Estimated by a model fitted to DFT

Within ML-HSE06, lutetium in place of one hafnium atom next to strontium in place of one hafnium atom in polar orthorhombic HfO2 (Pca21) is found to have a defect-pair binding energy for Lu_Hf(-1) + Sr_Hf(-2) → Lu_Hf–Sr_Hf(-3) of -0.3 eV.